{"formula": "CaLa4Li6Se10", "sg": "P-1", "xc": "ML-r2SCAN shifted to the HSE06 gap", "ideal solar conversion efficiency of a 0.5 micron thick PV cell without phonon-assisted absorption [%]": 3.1}
{"formula": "VFe14O9", "sg": "Pn-3m", "xc": "ML-r2SCAN shifted to the HSE06 gap", "ideal solar conversion efficiency of a 0.5 micron thick PV cell without phonon-assisted absorption [%]": 20.4}